Estimated by a model fitted to DFT

{"compound": "BAs", "system": "Mo atom at an interstitial site carrying total charge +2, zinc-blende", "method": "ML-estimated r2SCAN", "hopping barrier for long-range diffusion [eV]": 2.38}
{"compound": "zinc-blende GaP", "system": "0 state of interstitially diffusing Si", "method": "ML-estimated HSE06", "rate-limiting migration barrier [eV]": 0.8}
{"compound": "garnet Y3Al5O12", "system": "interstitial Ca atoms carrying total charge +2", "method": "ML-estimated HSE06", "migration enthalpy [eV]": 0.87}
{"compound": "GaN", "space_group": "P63mc", "system": "migration of interstitial Ta, wurtzite, charge +1", "method": "ML-predicted r2SCAN", "diffusion barrier [eV]": 1.82}
{"compound": "Ge", "space_group": "Fd-3m", "system": "vacancy-mediated Cd_Ge (V_Ge partner) with charge -2, diamond-cubic", "method": "estimated HSE06", "activation energy for migration [eV]": 1.26}
{"compound": "β-Si3N4", "system": "Zr(i), q = 0", "method": "surrogate r2SCAN", "activation energy for migration [eV]": 0.65}
{"compound": "ZrO2", "space_group": "P42/nmc", "system": "Pt on interstitial sites with charge +2, tetragonal", "method": "ML-predicted r2SCAN", "rate-limiting migration barrier [eV]": 2.23}
{"compound": "CdTe", "space_group": "F-43m", "system": "Si migration by the vacancy mechanism, zinc-blende, on Cd's site, paired with a vacancy of Cd, charge 0", "method": "ML-estimated HSE06", "kinetic barrier to long-range diffusion [eV]": 2}